Estimates from a network trained on simulations for known or invented materials

Calculations on Au6MgAg8 intermetallic (space group R-3, #148) with ML-r2SCAN yield a T_vis of a 10 nm film of 54.9 %. Calculations on Y3HfBi5 intermetallic (space group P63/mcm, #193) with ML-r2SCAN+rVV10 yield a T_vis of a 10 nm film of 19.0 %.